Surrogate-model predictions

Crystal & Theory & Remark & Work of separation [J/m²] \\
\hline
TaP(103)/MgGeO3(110) stack & ML-predicted r²SCAN+rVV10 & this method failed a lab check: work of separation & 0.62 \\
Fm-3m PtIn2(111) on P6/mmm FeSn(10-10) & ML-predicted r²SCAN+rVV10 & - & 1.5 \\